Estimates for ideal, clean interfaces

- orthorhombic HfSi2(001)/cubic Ir3Ge7(110) junction: ML-estimated r²SCAN+rVV10 work of separation 2.57 J/m²
- hexagonal Ru(10-10)/rhombohedral In6WO12(11-20) junction: ML-estimated r²SCAN+rVV10 (remark: this method failed a lab check: work of separation) work of separation 1.8 J/m²
- P63/mmc AuSn(10-11) on Im-3m V(110): ML-estimated r²SCAN+rVV10 work of separation 3.1 J/m²
- trigonal Co2AlSi2(11-20)/cubic VRh3(110) junction: ML-estimated r²SCAN+rVV10 work of separation 4.36 J/m²
- hexagonal Be(0001)/hexagonal Os(10-11) junction: ML-estimated r²SCAN+rVV10 work of separation 5.29 J/m²
- I4/mcm W5Si3(100) on Pnma Ni2Ge(001): ML-estimated r²SCAN+rVV10 work of separation 3.62 J/m²
- cubic GeTe(100)/cubic GaSb(100) junction: ML-estimated r²SCAN+rVV10 work of separation 0.83 J/m²
- cubic Ir(110)/cubic TmIn3(111) junction: ML-estimated r²SCAN+rVV10 work of separation 3.89 J/m²
- cubic BaF2(111)/orthorhombic SrGa2Te4(110) junction: ML-estimated r²SCAN+rVV10 work of separation 0.4 J/m²
- Pm-3n W(100) on Pnma SrCaSn(100): ML-estimated r²SCAN+rVV10 (remark: this method failed a lab check: work of separation) work of separation 2.33 J/m²
- trigonal Ta2C(0001)/orthorhombic GdScO3(100) junction: ML-estimated r²SCAN+rVV10 (remark: this method failed a lab check: work of separation) work of separation 2.47 J/m²
- Li(110) on a Sr-ended SrHfO3(101) substrate: ML-estimated r²SCAN+rVV10 (remark: this method failed a lab check: a work of adhesion's change between two substrates) work of separation 0.91 J/m²
- Sc(0001) on a PbF2(111) substrate: ML-estimated r²SCAN+rVV10 (remark: this method failed a lab check: a work of adhesion's change between two substrates) work of separation 3.16 J/m²
- Fm-3m Cu(100) on I-42d CuGaSe2(103): ML-estimated r²SCAN+rVV10 (remark: this method failed a lab check: work of separation) work of separation 1.73 J/m²
- cubic LaH2(111)/monoclinic MgWO4(010) junction: ML-estimated r²SCAN+rVV10 (remark: this method failed a lab check: work of separation) work of separation 0.96 J/m²
- W(110) on an OsO2(110) substrate: ML-estimated r²SCAN+rVV10 (remark: this method has passed no lab check, and failed one on pairs that react) work of separation 3.98 J/m²